Estimates for ideal, clean interfaces

Q: What does ML-r2SCAN+rVV10 give for the cubic Li(100)/cubic Ca(111) interface?
A: The separation work is 0.9 J m-2.